Task: estimate the ML-r2SCAN result for Sc6IrSb2 (P-62m, hexagonal).
Answer: second-order elastic constant C12 61 GPa

Task: estimate the ML-r2SCAN result for Hf5B2Ag (I4/mcm).
Answer: second-order elastic constant C44 75 GPa